Learned estimates of DFT results for real and hypothetical materials (not simulated directly).

Compound & Space group & Case & Functional & Remark & Transition level above valence band (0/-1) [eV] \\
\hline
Ca3Y3AgS8 & R-3m & Ge on Y's site & ML-r²SCAN+rVV10 with HSE06 band edges & further charges may be stable & 1.0 \\
antifluorite Be₂C & - & aluminum on the carbon site & ML-hybrid DFT (HSE06) & further charges may be stable & 1.4 \\
ordered Sc₀.₅In₀.₅N & Fd3̄m & nitrogen antisite on the indium site & ML-r²SCAN with HSE06 band edges & further charges may be stable & 1.4 \\
Mg2Mo3O8 & P63mc & interstitial H & ML-DD-RSH-CAM & further charges may be stable & 3.2 \\
Si₃O₃N₂ & Cm & gallium on the silicon site & ML-r²SCAN with HSE06 band edges & further charges may be stable & 1.5 \\
ordered GaSb₀.₂₅As₀.₇₅ & P4̄3m & magnesium on the antimony site & ML-r²SCAN+rVV10 with HSE06 band edges & further charges may be stable & 0.1 \\
BPO₄ & I4̄ & sulfur on the oxygen site & ML-r²SCAN with HSE06 band edges & further charges may be stable & 7.7 \\
K₃Re₂OBr₁₀ & I422 & missing oxygen atom & ML-hybrid DFT (HSE06) & further charges may be stable & 1.3 \\
HgGa₄As₄Se & R3m & carbon on the arsenic site & ML-hybrid DFT (HSE06) & further charges may be stable & 0.0 \\
Cu₂MgSiSe₂S₂ & Fmm2 & aluminum on the silicon site & ML-r²SCAN with HSE06 band edges & further charges may be stable & 0.1 \\
bismuth iodide BiI₃ & P3̄1m & interstitial copper atom & ML-hybrid DFT (HSE06) & further charges may be stable & 2.5 \\
Al₂₇As₂₆N & P1 & native arsenic interstitial & ML-hybrid DFT (HSE06) & further charges may be stable & 1.1 \\
Mn6AlInAs6 & I-42d & Si on As's site & ML-hybrid DFT (HSE06) & further charges may be stable & 0.4 \\
osmium silicide Os₂Si₃ & Pbcn & aluminum on the silicon site & ML-r²SCAN with HSE06 band edges & further charges may be stable & 0.0 \\
Sm2Si2O7 & P-1 & O vacancy & ML-hybrid DFT (HSE06) & further charges may be stable; 4f levels left out & 6.2 \\
TeO₂ & C2/c & arsenic on the tellurium site & ML-r²SCAN+rVV10 with HSE06 band edges & further charges may be stable & 1.1 \\